Neural-network predictions for known or invented materials (not first-principles results):

Formula, Symmetry, Functional, Characteristic Debye temperature Θ [K]
Ni3PdAl2, P4/mmm, ML-r²SCAN, 444
Be5Rh8B4, #65, ML-r²SCAN, 570
GaZnMg2, #140, ML-r²SCAN, 284
Zn3GeN, #63, ML-r²SCAN, 328
AuSrCsF8, #148, ML-r²SCAN, 161
Rh12Cu8Zn7Al7Ti4, #216, ML-r²SCAN, 371
CuMg6Y, #123, ML-r²SCAN, 330
Na3FeV2O8, C2/c, ML-r2SCAN+U, 460
C6H2Cl3OCu, #15, ML-r2SCAN+rVV10, 228
Sn2Ga2Ho3, #42, ML-r²SCAN, 259
Y2SiO5, #62, ML-r²SCAN, 596
Al3Ac3Sr4Ge3Se4S12, #156, ML-r2SCAN+rVV10, 268